NbPt₂ contact on AlP(001) | ML-r2SCAN meta-GGA | energy per unit interface area: 0.92 J m-2
monoclinic DySb₃Te₆ (Cm, #8), Sb interstitial (Sbᵢ), in the growth that favours it most | ML-r2SCAN+rVV10 with HSE06 band edges (remark: further charges may be stable) | defect formation energy E^f for a mid-gap Fermi level: 1.78 eV
monoclinic Sr₆ZrAl₃O₆ (strontium zirconium aluminum oxide) (C2/m, #12) | ML-r2SCAN meta-GGA | predicted bandgap energy: 0.00 eV
VIr₃ contact on GaN(0001) | ML-r2SCAN with HSE06 band edges (remark: this method failed a lab check) | electron Schottky barrier: 1.53 eV
orthorhombic LaHf₄₄B₉₀ (lanthanum hafnium boride) (Cmmm, #65) | ML-r2SCAN meta-GGA | predicted bandgap energy: 0.00 eV
tetragonal Y₂HfP₃ (yttrium hafnium phosphide) (I4/mmm, #139), (105) facet | ML-r2SCAN meta-GGA | workfunction: 3.33 eV
Fm-3m NaI(100) on P42/mnm SnO2(101) | ML-r2SCAN+rVV10 with HSE06 band edges | Ev(NaI) - Ev(SnO₂): 1.48 eV
1L-SnO on a RuO₂(110) electrode | ML-r2SCAN+rVV10 | rigid work of separation: 1.58 J m-2
tetragonal Ca₂Pd₄Si₃ (calcium palladium silicide) (I-4m2, #119) | ML-r2SCAN meta-GGA | unscreened plasma frequency: 4.15 eV
RbSbF4 (Pbam), (201) surface, from the bulk band edges | ML-HSE06 hybrid DFT | ionization potential (IP): 7.39 eV
melt-quenched amorphous In₀.₆₅La₀.₃₅O₁.₅ | ML-r2SCAN+rVV10 (remark: a learned potential made the glass) | mass per unit volume: 6.58 g/cm^3
orthorhombic V₅W₄Se₁₆ (vanadium tungsten selenide) (Pmma, #51) | ML-r2SCAN meta-GGA | B0: 64 GPa
NiGaO3 (R3c) | ML-r2SCAN+U | heat of formation: -1.50 eV atom⁻¹
triclinic SrCaTc₂N₆ (strontium calcium technetium nitride) (P1, #1) | ML-HSE06 hybrid DFT | predicted bandgap energy: 2.14 eV
CsNaCeS3 (P-1) | ML-r2SCAN+rVV10 | valence-band hole effective mass: 4.0 mₑ
FeNi₃(111) (Pm-3m)/Al₂O₃(0001) (R-3c) interface | ML-r2SCAN+rVV10 (remark: this method failed a lab check) | interface separation energy: 1.52 J m-2